Calculated results with some random noise added

We ran approximate hybrid DFT (HSE06) on the oxygen–titanium complex (O_C–Ti_Si) in 4H-silicon carbide and found that its binding energy of the complex (positive = bound) for neutral pair from neutral constituents is 1.34 eV.